## amorphous Co84Zr5B5Fe6
ML-r2SCAN meta-GGA results
remark: a learned potential made the glass
density: 8.54 g/cm³

## amorphous As22Ge3S75
ML-r2SCAN+rVV10 results
remark: a learned potential made the glass
density: 2.63 g/cm³

## amorphous (Al0.38B0.33In0.29)2O3
ML-r2SCAN+rVV10 results
remark: a learned potential made the glass
density: 4.10 g/cm³

## amorphous B26.8Si11O62.2
ML-r2SCAN+rVV10 results
remark: a learned potential made the glass
density: 2.05 g/cm³

## amorphous As44Ge17Te20S19
ML-r2SCAN+rVV10 results
remark: a learned potential made the glass
density: 4.53 g/cm³

## amorphous (B0.78Al0.22)2O3
ML-r2SCAN+rVV10 results
remark: a learned potential made the glass
density: 2.05 g/cm³

## amorphous Fe67Y25Sr3P5
ML-r2SCAN meta-GGA results
remark: a learned potential made the glass
density: 5.97 g/cm³

## amorphous Zn19.2Ga12.1Sn10.4O58.2
ML-r2SCAN+rVV10 results
remark: a learned potential made the glass
density: 5.84 g/cm³